* amorphous ZrO$_2$–Ba$_3$V interface: ML-r²SCAN (remark: a learned potential made the glass; this method failed a lab check) effective work function 3.5 eV
* amorphous ZrO$_2$–Be$_3$Co interface: ML-r²SCAN (remark: a learned potential made the glass; this method failed a lab check) effective work function 3.7 eV